Predictions of a model fitted to DFT for real and hypothetical materials (not simulated directly):

ML-r²SCAN+U run on BaW4O12 (P6/mmm), neutral Ba vacancy, Ba-rich finished: E_form = 5.8 eV
ML-r²SCAN+rVV10 run on non-crystalline Ta0.68Y0.24Ba0.08O0.92N0.81 (remark: a learned potential made the glass) finished: material density = 7.8 g/cm³
ML-r²SCAN+rVV10 run on La2Pd2O5(110) with a zinc(0001) overlayer (remark: this method failed a lab check) finished: work of separation = 1.3 J m⁻²
ML-r2SCAN meta-GGA run on Ba3AlAs3 (Pnma, No. 62) finished: bulk modulus B0 = 36 GPa
ML-r²SCAN+rVV10 run on GeCa2PbSe4 (P2/m, No. 10) finished: electron effective mass m* = 0.27 m_e
ML-r2SCAN meta-GGA run on Sr2PbO4(001) (I4/mmm, No. 139) finished: IP = 4.6 eV
ML-r2SCAN meta-GGA run on amorphous Zr71B20W3Cu6 (remark: a learned potential made the glass; the modulus is about 15% above a fully relaxed glass's) finished: elastic modulus = 89 GPa
ML-r²SCAN+U run on Sr2Ni(SnO3)3(011) (P-1, No. 2), from the bulk band edges finished: IP = 6.0 eV
ML-HSE06 hybrid DFT run on PrHfF7 (P21, No. 4) (remark: 4f levels left out) finished: predicted bandgap = 9.2 eV
ML-r²SCAN+rVV10 run on non-crystalline Se51Ge19S18Sb12 (remark: a learned potential made the glass) finished: formation energy per atom = -0.2 eV/atom
ML-HSE06 on a learned potential's paths run on Ni2Mo3O8 (P63mc, No. 186), vacancy-mediated Ni self-diffusion, ion charge: 2, path: the easiest finished: diffusion barrier = 1.2 eV
ML-r²SCAN+rVV10 run on Rb2PbBr4 (Pbam, No. 55) finished: bulk modulus B0 = 18 GPa
ML-r2SCAN meta-GGA run on non-crystalline TiO2-Nb2O5-PbO (molar ratio 58:18.3:23.7) (remark: a learned potential made the glass) finished: zero-frequency dielectric constant = 28
ML-r²SCAN with HSE06 band edges run on ordered Sc0.125Al0.875N (Pm, No. 6), N-site vacancy, defect formation energy minimized over growth conditions (remark: further charges may be stable) finished: defect formation energy at mid-gap = 1.4 eV
ML-r2SCAN meta-GGA run on NbCd3Ag13AsRh3 (P1) finished: predicted bandgap = 0.0 eV
ML-HSE06 hybrid DFT run on Rb2BaPa2S7 (I4/mmm, No. 139) finished: predicted bandgap = 2.3 eV
ML-HSE06 hybrid DFT run on non-crystalline SiO2-Sc2O3-Y2O3-TiO2 (molar ratio 84.1:8.5:5.1:2.3) (remark: a learned potential made the glass) finished: predicted electronic band gap taking tail states into account = 5.5 eV
ML-evGW0 run on Al2SiTe (I-42d) finished: predicted bandgap = 1.9 eV
ML-r²SCAN+rVV10 with HSE06 band edges run on ruthenium(0001) bonded to 4H-structured silicon carbide (11−20) finished: Ec − EF at the interface = 1.6 eV
ML-r²SCAN+rVV10 run on monolayer WSSe (Se side down) on Cu(111) finished: unrelaxed interfacial cleavage energy = 0.7 J m⁻²
ML-r²SCAN+rVV10 run on non-crystalline Si0.54La0.46O0.79N0.65 (remark: a learned potential made the glass) finished: formation energy per atom = -2.5 eV/atom
ML-r²SCAN+rVV10 run on non-crystalline N36Si64 (mass density 2.633 g cm⁻³) (remark: a learned potential made the glass) finished: elastic modulus = 171 GPa
ML-r²SCAN+rVV10 with HSE06 band edges run on lithium iodide (111)/lanthanum oxyorthosilicate (10-1) heterojunction finished: valence band step from La2SiO5 to LiI = 1.5 eV
ML-HSE06 hybrid DFT run on BiGaSn2S5 (Cmc21) finished: predicted bandgap = 1.6 eV
ML-r2SCAN meta-GGA run on LaRh2/gallium antimonide (110) metal-semiconductor junction finished: interfacial energy = -0.2 J m⁻²
ML-r2SCAN meta-GGA run on bcc Hf, single manganese impurity atom finished: heat of solution ΔH_sol from the pure element = 0.3 eV
ML-r²SCAN+rVV10 with HSE06 band edges run on Y2GeTe4 (Fm-3c, No. 226), Ge-on-Te antisite defect, defect formation energy minimized over growth conditions (remark: further charges may be stable) finished: defect formation energy at mid-gap = 2.3 eV
ML-r²SCAN+rVV10 run on BaBr2 (P-62m, No. 189), at T = 300 K finished: lattice thermal conductivity without isotope scattering = 0.6 W/m-K
ML-r²SCAN+rVV10 run on non-crystalline Si0.86Al0.14O0.48N0.97 (remark: a learned potential made the glass) finished: elastic modulus = 202 GPa
ML-r²SCAN+rVV10 with HSE06 band edges run on copper(110)/yttrium scandate (100) interface (remark: this method failed a lab check) finished: Ec − EF at the interface = 2.7 eV
ML-RPBE run on Cu3Pt (Pm-3m), (111) surface finished: E_ads of CO (RPBE) = -1.1 eV
ML-HSE06 with spin–orbit coupling run on germanium/In0.5Al0.25Ga0.25P, coherently strained to (110)-oriented Ge (remark: this method failed a lab check) finished: valence band step from In0.5Al0.25Ga0.25P to Ge = 1.2 eV